Learned estimates of DFT results for real and hypothetical materials

## K2Li6ThTe6 [R-3]
ML-r²SCAN+rVV10 results
mh*: 1.09 m_e